Compound & Space group & Case & Method & Remark & Result \\
\hline
(SiO$_{2}$)$_{0.87}$(La$_{2}$O$_{3}$)$_{0.079}$(Sc$_{2}$O$_{3}$)$_{0.051}$ glass & - & - & ML-DFT-r2SCAN & a learned potential made the glass & predicted gap with tail states 4.48 eV \\
Mg$_{2}$GaPN$_{4}$ & Pmn2$_{1}$, #31 & interstitial N & ML-DFT-HSE06 & further charges may be stable & transition level above valence band (0/-1) 2.34 eV \\
Zn$_{21}$Ge$_{31}$Te$_{48}$ glass (at.%) & - & - & ML-DFT-r2SCAN & a learned potential made the glass & static dielectric constant 22.8 \\
CdSnF$_{6}$ & R$\bar{3}$, #148 & - & ML-DFT-HSE06 & - & electronic permittivity 2.14 \\
Mg$_{4}$Ag$_{4}$BAs$_{3}$S$_{12}$ & R3, #146 & - & ML-DFT-HSE06 & - & predicted band gap 2.99 eV \\
Na$_{2}$MnO$_{2}$ & C2/c, #15 & - & ML-r2SCAN+U & - & energy of formation -1.70 eV/atom \\
Si$_{0.87}$La$_{0.13}$O$_{1.222}$N$_{0.475}$ glass & - & - & an ML model of a learned potential & - & density 3.11 g/cm³ \\
InSI (indium sulfide iodide) & P2$_{1}$/c, #14 & - & ML-r2SCAN+D4 & - & shear modulus 7.8 GPa \\
Ta$_{7}$Ga$_{2}$Te$_{91}$ glass (at.%) & - & - & ML-r2SCAN+rVV10 & a learned potential made the glass & formation energy 0.03 eV/atom \\
hexagonal TaB$_{2}$(0001)/rhombohedral ZnTiO$_{3}$(0001) interface & - & - & ML-r2SCAN+rVV10 with HSE06 band edges & this method failed a lab check & electron barrier 0.65 eV \\
junction between Si$_{1-x}$Ge$_{x}$ (x = 0.96875) and GaAs$_{1-x}$Sb$_{x}$ (x = 0.25) grown on GaAs(001) & - & - & ML-HSE06 + spin-orbit coupling & this method failed a lab check & hole barrier from the first layer into the second 0.18 eV \\
NiSi on CdS(10-10) & - & - & ML-DFT-r2SCAN & - & interface energy 1.43 J/m² \\
interface between Er and β-Ga$_{2}$O$_{3}$(010) & - & - & ML-DFT-r2SCAN & - & interface energy -6.21 J/m² \\
Zr$_{7}$Nb$_{12}$N$_{20}$ (10$\bar{1}$0) & P6$_{3}$/mmc, #194 & - & ML-DFT-r2SCAN & - & surface energy 2.41 J/m2 \\
BaCu2SnS4 & P-1 & - & ML-DFT-r2SCAN & - & hole mass 1.31 m_e \\
LiTaO$_{2}$ & P6$_{3}$/mmc, #194 & H atom occupying an O lattice site & ML-DFT-HSE06 & further charges may be stable & transition level above valence band (+1/0) 1.01 eV \\
trigonal SrMg$_{2}$Sb$_{2}$(0001)/cubic GaAs(111)A junction, fit 2 & - & - & ML-r2SCAN+rVV10 with HSE06 band edges & - & valence offset (film less substrate) -0.10 eV \\
Sr$_{5}$Al$_{2}$Sb$_{6}$ & Pbam, #55 & - & ML-r2SCAN+rVV10 & without LO-TO splitting & top optical phonon 304 cm-1 \\
AgRhO$_{6}$ & R$\bar{3}$, #148 & - & ML-DFT-r2SCAN & without LO-TO splitting & top optical phonon 826 cm-1 \\
ErCrO$_{3}$ (erbium chromite) & Pnma, #62 & interstitial O & ML-r2SCAN with HSE06 band edges & further charges may be stable; 4f levels left out & transition level above valence band (+1/0) 0.63 eV \\
TiN(110)/single-layer Sb$_{2}$Te$_{3}$ contact & - & - & ML-r2SCAN+rVV10 & - & unrelaxed work of separation 1.62 J/m² \\
Ge$_{48}$Si$_{22}$Te$_{12}$Se$_{18}$ glass (at.%) & - & - & ML-r2SCAN+rVV10 & a learned potential made the glass & density 4.60 g/cm³ \\
monoclinic SrBiO$_{3}$(10$\bar{1}$)/tetragonal CuInSe$_{2}$(101) interface & - & - & ML-r2SCAN+rVV10 & this method failed a lab check & work of separation 1.16 J/m² \\
Sc6Rh5Cu & Immm & (010) surface & ML-DFT-r2SCAN & - & work function 3.84 eV \\